# A fitted model's guesses for known or invented materials (not simulated directly)

Hf3Mn2Ge3 [P-62m] was studied in ML-r²SCAN, where its lowest plasma frequency equals 2.04 eV.
orthorhombic Rh₅Ni [Pnn2, #34] was studied in ML-r²SCAN, where its lowest plasma frequency equals 4.01 eV.
Within ML-r²SCAN, tetragonal Zn₂MgBa₃ [P4/mmm, #123] is found to have a lowest plasma frequency of 3.62 eV.
Within ML-r²SCAN, Ti10Ge7 [P-31m] is found to have a lowest plasma frequency of 1.72 eV.
Sc5Ga5Re24W24 [Imm2] was studied in ML-r²SCAN, where its lowest plasma frequency equals 1.88 eV.
Within ML-r²SCAN, Fe2Pd9Au [Pc] is found to have a lowest plasma frequency of 4.10 eV.
Within ML-r²SCAN, tetragonal Ir₂₄Bi₃Sn₃GaInSr₈ [P4/nmm, #129] is found to have a lowest plasma frequency of 0.75 eV.
Within ML-r²SCAN, orthorhombic GaRhMg₃ [Cmcm, #63] is found to have a lowest plasma frequency of 3.56 eV.
Within ML-r²SCAN, orthorhombic Pt₃RhTa₁₂ [Pmmm, #47] is found to have a lowest plasma frequency of 2.47 eV.
hexagonal CuVP₂ [P6₃/mmc, #194] was studied in ML-r²SCAN, where its lowest plasma frequency equals 2.37 eV.
orthorhombic CoSc₇C₅ [Cmcm, #63] was studied in ML-r²SCAN, where its lowest plasma frequency equals 0.73 eV.
Within ML-r²SCAN, orthorhombic AlW₄Ta₅ [Imm2, #44] is found to have a lowest plasma frequency of 2.97 eV.
hexagonal Ti₃RuO₆ [P6₃22, #182] was studied in ML-r²SCAN, where its lowest plasma frequency equals 1.18 eV.
tetragonal Sn₆Co₄Gd [I4̄2m, #121] was studied in ML-r²SCAN, where its lowest plasma frequency equals 1.93 eV.
Within ML-r²SCAN, UHfNb2C4 [R3m] is found to have a lowest plasma frequency of 2.54 eV.
Within ML-r²SCAN, orthorhombic PtV₂ [Pnma, #62] is found to have a lowest plasma frequency of 2.13 eV.
Within ML-r²SCAN, Hf4RhCoTe2 [I-4m2] is found to have a lowest plasma frequency of 1.39 eV.
Within ML-r²SCAN, orthorhombic Pt₂Fe₆Co [Fmmm, #69] is found to have a lowest plasma frequency of 5.68 eV.
Within ML-r²SCAN, tetragonal Ru₁₀Co₁₀Sr₉Ba₆ [P4̄2m, #111] is found to have a lowest plasma frequency of 0.64 eV.
Within ML-r²SCAN, tetragonal AlCuTi₂ [P4/mmm, #123] is found to have a lowest plasma frequency of 3.44 eV.
Within ML-r²SCAN, orthorhombic AlPdSrCa [Amm2, #38] is found to have a lowest plasma frequency of 2.72 eV.
Within ML-r²SCAN+U, rhombohedral PtFeNi₂O₆ [R3, #146] is found to have a lowest plasma frequency of 0.99 eV.
Within ML-r²SCAN, tetragonal PtRhLu₂C [P4/mmm, #123] is found to have a lowest plasma frequency of 4.26 eV.
Within ML-r²SCAN, Hf5Zr3Sc2Zn10Pt20 [I4/mmm] is found to have a lowest plasma frequency of 2.00 eV.